Estimated by a model fitted to DFT

tetragonal BaNb7O9(001) on orthorhombic AuSn4(010)
functional: surrogate r2SCAN+rVV10
work of separation: 0.77 J/m²

monoclinic ZnWO4(111) on monoclinic ZrO2(11-1)
functional: surrogate r2SCAN+rVV10
work of separation: 1.73 J/m²

I4/m Zr5Te4(100) on F-43m GaAs(110)
functional: surrogate r2SCAN+rVV10
remark: this method failed a lab check: work of separation
work of separation: 0.89 J/m²

tetragonal CrO2(101) on monoclinic Pd7Se2(10-1)
functional: surrogate r2SCAN+rVV10
work of separation: 1.4 J/m²

P6/mmm TiB2(10-12) on Fm-3m AgCl(100)
functional: surrogate r2SCAN+rVV10
remark: this method failed a lab check: work of separation
work of separation: 2.37 J/m²

rhombohedral Bi3Se4(0001) on cubic PdCu3(111)
functional: surrogate r2SCAN+rVV10
work of separation: 1.63 J/m²

P63/mmc Cr2AlC(10-10) on P4mm BaTiO3(110)
functional: surrogate r2SCAN+rVV10
remark: this method failed a lab check: work of separation
work of separation: 1.2 J/m²

hexagonal Ru(10-10) on hexagonal Co(0001)
functional: surrogate r2SCAN+rVV10
work of separation: 4.85 J/m²

Im-3m Mo(110) on Pnma PtSi(100)
functional: surrogate r2SCAN+rVV10
work of separation: 4.12 J/m²

RuAl(110) on CaSnO3(001) (orthorhombic perovskite structure)
functional: surrogate r2SCAN+rVV10
remark: this method failed a lab check: a work of adhesion's change between two substrates
work of separation: 2.22 J/m²

cubic CdTe(100) on sodalite-type Ca4Al6O13(100)
functional: surrogate r2SCAN+rVV10
work of separation: 0.68 J/m²

delafossite-type PtCoO2(01−12) with a Be(0001) overlayer
functional: surrogate r2SCAN+rVV10
remark: this method has passed no lab check, and failed one on pairs that react
work of separation: 3.04 J/m²

L12 CuAu3(110) on orthorhombic Sc2Se3(001)
functional: surrogate r2SCAN+rVV10
remark: this method failed a lab check: work of separation
work of separation: 1.22 J/m²

Pmmn CrSBr(001) on I4/mmm CsAuCl3(001)
functional: surrogate r2SCAN+rVV10
work of separation: 0.15 J/m²

Rh(111) on Sb2O3(100) (valentinite structure)
functional: surrogate r2SCAN+rVV10
remark: this method failed a lab check: a work of adhesion's change between two substrates
work of separation: 0.8 J/m²

rhombohedral Ti8C5(01-12) on hexagonal LaGa2(10-12)
functional: surrogate r2SCAN+rVV10
work of separation: 2.35 J/m²

orthorhombic ZrPtGe(100) on bcc Nb(110)
functional: surrogate r2SCAN+rVV10
work of separation: 3.73 J/m²

R-3m Pt3Te4(0001) on P6/mmm YSi2(11-20)
functional: surrogate r2SCAN+rVV10
work of separation: 0.8 J/m²

hexagonal Mo2GaC(10-12) on hexagonal NbAu2(10-10)
functional: surrogate r2SCAN+rVV10
work of separation: 4.36 J/m²

cubic YIr2(110) on monoclinic TaON(100)
functional: surrogate r2SCAN+rVV10
remark: this method failed a lab check: work of separation
work of separation: 2.6 J/m²

Fm-3m Au(100) on P-3m1 SiTe2(01-11)
functional: surrogate r2SCAN+rVV10
work of separation: 1.22 J/m²

chalcopyrite CuAlTe2(001) on tetragonal AgGaSe2(101)
functional: surrogate r2SCAN+rVV10
work of separation: 0.75 J/m²

Pm-3m NbO(100) on R-3m HgIn(10-14)
functional: surrogate r2SCAN+rVV10
work of separation: 2.39 J/m²

tetragonal W2B(101) on orthorhombic Co2Si(101)
functional: surrogate r2SCAN+rVV10
work of separation: 5.68 J/m²